Surrogate-model predictions

{"compound": "ZrO2", "space_group": "P21/c", "system": "Mo migration by the interstitial mechanism, monoclinic, charge +3", "method": "surrogate r2SCAN", "migration barrier [eV]": 2.42}
{"compound": "hafnon, HfSiO4", "system": "interstitial Mn atom in charge state +2", "method": "estimated r2SCAN", "hopping barrier for long-range diffusion [eV]": 0.37}
{"compound": "C54 TiSi2", "system": "C substituting Si and migrating via a Si vacancy", "method": "ML-r2SCAN", "activation energy for migration [eV]": 0.99}
{"compound": "SiC", "system": "I atom at an interstitial site in the +1 charge state, 4H", "method": "estimated r2SCAN", "hopping barrier for long-range diffusion [eV]": 1.84}
{"compound": "GeO2", "space_group": "P42/mnm", "system": "interstitial Br diffusion, rutile, charge +1", "method": "ML-predicted HSE06", "migration barrier [eV]": 0.63}
{"compound": "fluorite-type NiSi2", "system": "Pd on Si moving with a neighbouring V_Si", "method": "estimated r2SCAN", "migration barrier [eV]": 1.93}
{"compound": "GaN", "space_group": "P63mc", "system": "-1 state of interstitial B atoms, wurtzite", "method": "ML-HSE06", "kinetic barrier to long-range diffusion [eV]": 1.69}
{"compound": "ZnTe", "space_group": "F-43m", "system": "W_i^+2, zinc-blende", "method": "estimated r2SCAN", "migration enthalpy [eV]": 1.25}
{"compound": "HfO2", "space_group": "Pca21", "system": "Si_O bound to a nearest-neighbour O vacancy in charge state 0, polar orthorhombic", "method": "surrogate HSE06", "kinetic barrier to long-range diffusion [eV]": 2.21}
{"compound": "GaSb", "space_group": "F-43m", "system": "vacancy-mediated Nb diffusion, zinc-blende, on Ga's site, paired with a vacancy of Ga, charge -2", "method": "surrogate r2SCAN", "rate-limiting migration barrier [eV]": 1.76}
{"compound": "wurtzite BeO", "system": "interstitial Cr atoms [0]", "method": "ML-predicted HSE06", "hopping barrier for long-range diffusion [eV]": 1.18}
{"compound": "MoS2", "space_group": "P63/mmc", "system": "Ni migration by the interstitial mechanism, bulk 2H, charge +2", "method": "ML-r2SCAN", "migration enthalpy [eV]": 1.08}
{"compound": "YF3", "space_group": "Pnma", "system": "-2 state of the S interstitial, orthorhombic", "method": "ML-predicted r2SCAN", "long-range migration barrier [eV]": 1.11}
{"compound": "zircon, ZrSiO4", "system": "Sn atom at an interstitial site, q = +4", "method": "estimated HSE06", "migration energy [eV]": 1.33}
{"compound": "In0.5Ga0.5As, with In and Ga in alternate (001) planes (the real alloy is mostly random)", "system": "substitutional F on the As sublattice diffusing with a As vacancy [+3]", "method": "ML-estimated r2SCAN", "long-range migration barrier [eV]": 2.19}
{"compound": "ZnS", "space_group": "F-43m", "system": "vacancy-mediated molybdenum diffusion, zinc-blende, on Zn's site, paired with a vacancy of Zn, charge -1", "method": "ML-predicted r2SCAN", "migration barrier [eV]": 1.64}
{"compound": "TaC", "space_group": "Fm-3m", "system": "arsenic hopping via vacancies, rock-salt, on Ta's site, paired with a vacancy of Ta", "method": "surrogate r2SCAN", "migration enthalpy [eV]": 4.51}
{"compound": "rhombohedral LiTaO3", "system": "Au atom at an interstitial site in charge state +1", "method": "ML-predicted HSE06", "kinetic barrier to long-range diffusion [eV]": 1.19}
{"compound": "AlN", "space_group": "P63mc", "system": "Pd migration by the interstitial mechanism, wurtzite, charge +1", "method": "surrogate HSE06", "energy barrier for diffusion (excluding formation) [eV]": 0.93}
{"compound": "MgO", "space_group": "Fm-3m", "system": "B in interstitial configuration carrying total charge +1, rock-salt", "method": "estimated r2SCAN", "rate-limiting migration barrier [eV]": 2.22}
{"compound": "Ir", "space_group": "Fm-3m", "system": "He_i, fcc", "method": "surrogate r2SCAN", "migration barrier [eV]": 0.39}
{"compound": "LaAlO3", "space_group": "R-3c", "system": "Cl interstitial in the +3 charge state, rhombohedral", "method": "ML-estimated HSE06", "energy barrier for diffusion (excluding formation) [eV]": 2.1}
{"compound": "CdTe", "space_group": "F-43m", "system": "+1 state of Sb interstitial, zinc-blende", "method": "estimated r2SCAN", "migration enthalpy [eV]": 0.56}
{"compound": "zinc-blende InP", "system": "Zr_i in the +2 charge state", "method": "ML-HSE06", "migration energy [eV]": 1.59}
{"compound": "SnO2", "space_group": "P42/mnm", "system": "Br_i, q = -1, rutile", "method": "surrogate HSE06", "migration enthalpy [eV]": 0.36}
{"compound": "CaF2", "space_group": "Fm-3m", "system": "vacancy-mediated Br diffusion, fluorite-type, on F's site, paired with a vacancy of F, charge -1", "method": "ML-estimated r2SCAN", "activation energy for migration [eV]": 2.89}
{"compound": "CoSi2", "system": "Ti on Si moving with a neighbouring V_Si, fluorite-type", "method": "ML-estimated r2SCAN", "diffusion barrier [eV]": 1.96}
{"compound": "C", "space_group": "Fd-3m", "system": "Li_C–V_C pair [+1], diamond-cubic", "method": "ML-predicted r2SCAN", "migration energy [eV]": 6.59}